Estimated by a model fitted to DFT

| formula | method | remark | work of separation per unit area [J/m^2] |
|---|---|---|---|
| R-3m Th3N4(0001) on a P63/mmc YCuO2(10-10) substrate | ML-estimated r2SCAN+rVV10 | - | 1.56 |
| P-6m2 WN(0001) on a P21/c HfO2(10-1) substrate | ML-estimated r2SCAN+rVV10 | this method failed a lab check: work of separation | 2.29 |
| P21/m ZrS3(001) on a Fm-3m BaTe(100) substrate | ML-estimated r2SCAN+rVV10 | - | 0.34 |
| Pnma PrScO3(001) on P4/nmm TmOI(001) | ML-estimated r2SCAN+rVV10 | - | 0.65 |
| P63/mmc Ti2InN(0001) on a F-43m BN(110) substrate | ML-estimated r2SCAN+rVV10 | this method failed a lab check: work of separation | 3.82 |
| Pm-3m NbIr3(111) on a P4/mmm CoPt(100) substrate | ML-estimated r2SCAN+rVV10 | - | 4.42 |
| F-43m HfPdSn(100) on a Fd-3m Si(100) substrate | ML-estimated r2SCAN+rVV10 | - | 2.46 |
| I4/m Zr5Te4(100) on a R-3c LaAlO3(11-20) substrate | ML-estimated r2SCAN+rVV10 | this method failed a lab check: work of separation | 0.7 |
| P-6m2 NbN(10-11) on a P63/mmc PdTe(10-10) substrate | ML-estimated r2SCAN+rVV10 | - | 2.56 |
| I4/mcm W2B(001) on Fd-3m HfMo2(110) | ML-estimated r2SCAN+rVV10 | - | 5.47 |
| Pm-3n W(110) on P63/mmc Ho(10-11) | ML-estimated r2SCAN+rVV10 | - | 3.9 |
| Pnma Sr2Sn(001) on a Pbcn Rh2O3(100) substrate | ML-estimated r2SCAN+rVV10 | - | 2.63 |
| Pnnm Pd2B(101) on P63/mmc WSe2(0001) | ML-estimated r2SCAN+rVV10 | this method failed a lab check: work of separation | 0.76 |
| P63/mmc Lu(10-10) on an I4/mmm MoSi2(101) substrate | ML-estimated r2SCAN+rVV10 | - | 3.53 |
| Fm-3m SrF2(111) on an I222 Ag2BaSnS4(010) substrate | ML-estimated r2SCAN+rVV10 | - | 0.31 |
| P-3m1 ThCu2P2(0001) on a R-3m TlBiTe2(01-12) substrate | ML-estimated r2SCAN+rVV10 | - | 0.56 |
| Cmcm NbB(111) on Pnma SrTa2O6(100) | ML-estimated r2SCAN+rVV10 | this method failed a lab check: work of separation | 1.5 |
| Pm-3m YPd3(100) on a Pbam Ru5Si3(100) substrate | ML-estimated r2SCAN+rVV10 | - | 3.52 |
| P-6m2 ZrTe(10-10) on a P4/mbm V3B2(201) substrate | ML-estimated r2SCAN+rVV10 | - | 1.54 |
| Fd-3m PrMg2(100) on an Im-3m Na(100) substrate | ML-estimated r2SCAN+rVV10 | - | 0.89 |
| R-3 CaSnF6(11-20) on a P42/nmc ZrO2(001) substrate | ML-estimated r2SCAN+rVV10 | - | 1.54 |
| P63/mmc Be(0001) on P42/mmc PtS(110) | ML-estimated r2SCAN+rVV10 | this method failed a lab check: work of separation | 2.15 |
| Pm-3m AuZn(111) on Pm-3m TiRe(111) | ML-estimated r2SCAN+rVV10 | - | 4.38 |
| R-3m PdCoO2(01-15) on a R-3m KYS2(0001) substrate | ML-estimated r2SCAN+rVV10 | this method failed a lab check: work of separation | 0.76 |
| Pm-3m NbIr3(100) on an Im-3m Li(100) substrate | ML-estimated r2SCAN+rVV10 | - | 3.4 |
| P-6m2 NbN(10-10) on a Pnma Sr2Sn(100) substrate | ML-estimated r2SCAN+rVV10 | this method failed a lab check: work of separation | 1.26 |
| Pm-3m RuAl(100) on P6/mmm ScB2(11-20) | ML-estimated r2SCAN+rVV10 | - | 5.85 |
| Pnnm CrB4(101) on a Pm-3m TaIr3(100) substrate | ML-estimated r2SCAN+rVV10 | - | 5.45 |
| I-4 ZnAl2Se4(100) on a Fm-3m Cs2TeBr6(100) substrate | ML-estimated r2SCAN+rVV10 | - | 0.15 |
| P-421m BaSe3(100) on a R-3m RbLaSe2(11-20) substrate | ML-estimated r2SCAN+rVV10 | - | 0.48 |
| P63mc MoN(10-10) on a Cmcm YGe3(021) substrate | ML-estimated r2SCAN+rVV10 | - | 2.5 |
| R3m Sb2TeSe2(0001) on a Fddd RuAl2(001) substrate | ML-estimated r2SCAN+rVV10 | - | 0.95 |